Throughout this document, values are a machine-learned model's estimates of what the named functional would produce, not calculations or measurements. Some random noise has been added.

The ML-estimated HSE06 functional places the association energy (energy released on pairing, with all species neutral) for the nearest-neighbour configuration of As substituting for O and one C atom in an interstitial position in α-quartz SiO2 at 2.7 eV.
Method: ML-estimated HSE06; property: pair binding strength (energy by which the neutral pair lies below its separate neutral constituents); structure: the Ag-on-Si substitution and interstitial F in adjacent positions in the SiGe, ordered as zinc blende (the real alloy is random) lattice; value: 0.5 eV.
Next is Bi on a host lattice site at the junction of Sc5Sn3 (relaxed from COD 8104090) and Si(001) (remark: an idealized interface), where ML-estimated r2SCAN puts the minimum segregation energy (interface minus semiconductor interior, at the most favourable site) at -0.70 eV.
The ML-estimated r2SCAN value of the interfacial dopant segregation energy for substitutional Ga on the Si site at the interface of Si(110) with an overlayer of Lu (remark: an idealized interface) is about -1.2 eV.
For reference, the ML-estimated r2SCAN segregation energy (minimum dopant energy over interface sites minus its energy within the semiconductor) for N substituting for Si at the junction of Fe3Si and Si(111) (remark: an idealized interface) is about -1.3 eV.
Modelling Co on the Si sublattice and Cu at a site normally held by Si in adjacent positions in the SiGe lattice with ML-estimated HSE06, one finds that the neutral complex binding energy is 0.18 eV.
Next is Sb(0001) on TaSi2(10-11) (C40 structure) with S at 1/2 monolayer coverage where the two meet (remark: not checked against measurements), where ML-estimated r2SCAN puts the film-substrate work of separation (including relaxation, with the impurity remaining on the surface where it is more stable) at 0.0 J/m².
Evaluating the separation energy per unit area (after relaxation, impurity kept on the side that minimizes the energy) for the Ni(001)/lithium niobate-type LiTaO3(11-20) boundary decorated with S impurities at 1.1e15 cm⁻² (remark: this method failed a lab check: a work of adhesion's change between two substrates) with ML-estimated r2SCAN+rVV10 gives 0.43 J/m2.
In the case of Bi substituting for Si in the interfacial region of HfZn2/Si(110) (remark: an idealized interface), the segregation energy (negative when the best interface site is more stable than a site inside the semiconductor) from ML-estimated r2SCAN is about -1.86 eV.
The ML-estimated r2SCAN prediction for the segregation energy (dopant energy at the best interface site minus that inside the semiconductor) of a substitutional B atom in the interfacial region of PtTe2/Si(110) (remark: an idealized interface) is about -0.40 eV.
As for the Be-on-Si substitution and one Ru atom in place of a host Si atom side by side in silicon, the complex binding energy (sum of the two neutral formation energies minus that of the neutral pair) with ML-estimated HSE06 comes out at about 0.81 eV.
ML-estimated r2SCAN interfacial segregation energy for Y on Si(001) with the Cl_i defect at the interface (remark: an idealized interface): -6.05 eV.
System: the Ga-on-Si substitution with interstitial Sc as its nearest neighbour in β-Si3N4 (remark: all defects neutral); functional: ML-estimated HSE06; defect-pair binding energy: 5.29 eV.
If you need the stepwise interstitial binding energy for Ge (Fd-3m) containing interstitial S attached to the vacancy-dopant cluster GaV (remark: all defects neutral), ML-estimated HSE06 gives about 4.08 eV.
Within ML-estimated HSE06, the interstitial binding energy (relative to the existing neutral cluster and a distant neutral interstitial, positive if bound) for a single Cl interstitial trapped by a dopant-vacancy complex of composition AsV in silicon comes to about 3.7 eV.
In the case of one Na atom in an interstitial position at the interface of Ta3Sn on Si(111) (remark: an idealized interface), the segregation energy (negative when the best interface site is more stable than a site inside the semiconductor) from ML-estimated r2SCAN is -1.5 eV.
Result for an extra Cr atom between lattice sites at the boundary between Si(001) and a film of VGe2 (CrSi2 type) (remark: an idealized interface), ML-estimated r2SCAN level, solute segregation energy (energy with the dopant at its preferred interface site less that with it in the semiconductor): -1.88 eV.
